At the ML-r²SCAN+rVV10 and r²SCAN level, InGa4Sb5 (Imm2) shows a maximum effective transverse piezoelectric coefficient e_31,f of 0.21 C/m².